Estimates from a network trained on simulations for materials that may not exist (not simulated directly):

When Zr5Ag3S (#193) is calculated with ML-DFT-r2SCAN, the ε′(633 nm) is -2.0. We ran ML-DFT-r2SCAN on Rh2Ti5 (#194) and found that its max. phononic bandgap width is 0 cm-1.